Properties predicted by machine learning.

SrNiTa₂O₇ (0 1 2) surface in Pnma, from the bulk band edges
functional: ML-hybrid DFT (HSE06)
electron affinity: 3.09 eV